Surrogate-model predictions

surrogate r²SCAN+rVV10 predicts that Fm-3m ScB12(111) on Pa-3 RuTe2(111) (remark: this method failed a lab check: work of separation) has an ideal work of separation of 2.33 J m⁻².